RbTl2NbO6 (space group R-3)
functional: ML-PBE0
ε(0): 17.3